Properties predicted by machine learning for real and hypothetical materials (not calculations)

At the ML-r2SCAN+rVV10 level, amorphous Si71Fe29 at 2.174 g/cm³ (remark: a learned potential made the glass) shows a formation energy of 0.1 eV atom⁻¹.

At the ML-r2SCAN meta-GGA level, LaPd9Bi2 in R3 shows a plasma frequency of 2.6 eV.

At the ML-r2SCAN meta-GGA level, the potassium sodium zinc fluoride K2NaZn2F7 in P-421m shows an estimated E_gap of 4.9 eV.

According to ML-r2SCAN with HSE06's shift, amorphous La22.4Ta6.2Al4Ti4O63.3 (remark: a learned potential made the glass; this method failed a lab check) has an estimated E_Tauc of 4.8 eV.

At the ML-r2SCAN+rVV10 with HSE06 band edges level, KAs(001) covered by rhombohedral MoS2(0001) shows a valence-band offset (MoS2 minus KAs) of -0.9 eV.

At the ML-HSE06 on a learned potential's paths level, Se diffusing interstitially in barium hafnium selenide BaHfSe3 in P63cm (path: the easiest) shows a barrier height for migration of 0.4 eV.

At the ML-r2SCAN meta-GGA level, the calcium bromide CaBr2 in Pbca shows a r2SCAN-calculated ε_inf of 3.2.

According to ML-r2SCAN+rVV10 with HSE06 band edges, the Li2SiO3(100)/TiN(001) interface has a φBn of 1.9 eV.

At the ML-r2SCAN meta-GGA level, Zr6Rh5Ir intermetallic in Ibam shows an E_f of -0.8 eV atom⁻¹.

At the ML-r2SCAN meta-GGA level, the (116) surface of V4InFe3S12 in I-4m2 shows a surface energy σ of 0.5 J m⁻².

At the ML-r2SCAN meta-GGA level, the silver thallium sulfide AgTlS2 in R-3m (remark: without LO-TO splitting) shows a highest-frequency Γ mode without LO–TO splitting of 246 cm-1.

At the ML-r2SCAN meta-GGA level, the Mn3Ta/a-ZrO2 interface (remark: a learned potential made the glass) shows an unrelaxed work of separation of 3.3 J m⁻².